ML-HSE06 + SOC predicts that the GaSb0.75As0.25/InP0.625As0.375 heterojunction (substrate: Al0.5Ga0.5Sb(001)) has an estimated bandgap of GaAs0.25Sb0.75 of 0.302 eV.
ML-HSE06 + SOC predicts that the In0.5625Al0.4375As0.4375P0.5625/Al0.625In0.375P heterojunction (substrate: InP(001)) has an estimated bandgap of In0.5625Al0.4375As0.4375P0.5625 of 1.72 eV.
ML-HSE06 + SOC gives the InP0.25As0.75/Ga0.1875In0.8125As heterojunction (substrate: GaAs0.625Sb0.375(001)) an estimated bandgap of InAs0.75P0.25 of 0.58 eV.
ML-HSE06 + SOC predicts that AlAs0.4375Sb0.5625/InAs0.5625P0.4375 on GaSb(001) has an estimated bandgap of AlAs0.4375Sb0.5625 of 1.32 eV.
ML-HSE06 + SOC gives the Ga0.625In0.375As/Ga0.9375In0.0625As heterojunction (substrate: GaAs0.8125Sb0.1875(110)) an estimated bandgap of In0.375Ga0.625As of 0.81 eV.
ML-HSE06 + SOC gives the In0.4375Ga0.5625As0.5P0.5/MgSe0.9375S0.0625 heterojunction (substrate: InP(001)) an estimated bandgap of In0.4375Ga0.5625As0.5P0.5 of 1.01 eV.
ML-HSE06 + SOC gives Ge0.90625Sn0.09375/In0.4375Al0.5625As on GaAs(110) an estimated bandgap of Ge0.90625Sn0.09375 of 0.366 eV.
ML-HSE06 + SOC predicts that the GaSb/In0.9375Al0.0625As0.4375Sb0.5625 heterojunction (substrate: GaSb(110)) has an estimated bandgap of GaSb of 0.58 eV.
ML-HSE06 + SOC gives Al0.1875Ga0.8125As/In0.125Al0.875As0.25P0.75 on In0.125Al0.875As(001) an estimated bandgap of Al0.1875Ga0.8125As of 1.36 eV.
ML-HSE06 + SOC gives In0.5Ga0.5P/In0.75Al0.25P on GaAs(110) an estimated bandgap of In0.5Ga0.5P of 1.97 eV.
ML-HSE06 + SOC gives the Hg0.375Zn0.625S0.9375Se0.0625/In0.4375Al0.4375Ga0.125As heterojunction (substrate: In0.625Al0.375P(001)) an estimated bandgap of Hg0.375Zn0.625S0.9375Se0.0625 of 1.70 eV.
ML-HSE06 + SOC gives the Ge0.34375Si0.65625/Ge heterojunction (substrate: Si0.90625Ge0.09375(001)) an estimated bandgap of Si0.65625Ge0.34375 of 0.92 eV.
ML-HSE06 + SOC gives In0.4375Al0.5625As0.75Sb0.25/In0.625Ga0.375As0.4375Sb0.5625 on InAs(001) an estimated bandgap of In0.4375Al0.5625As0.75Sb0.25 of 1.01 eV.
ML-HSE06 + SOC predicts that the Ga0.3125In0.6875Sb/Al0.5In0.5Sb heterojunction (substrate: Zn0.0625Cd0.9375Te(110)) has an estimated bandgap of In0.6875Ga0.3125Sb of 0.086 eV.
ML-HSE06 + SOC gives Hg0.3125Cd0.6875S/In0.4375Al0.5625As0.375P0.625 on ZnSe(110) an estimated bandgap of Hg0.3125Cd0.6875S of 1.47 eV.
ML-HSE06 + SOC gives the Ga0.4375Al0.5625As/Al0.8125Ga0.1875As0.25P0.75 heterojunction (substrate: GaAs(001)) an estimated bandgap of Al0.5625Ga0.4375As of 1.96 eV.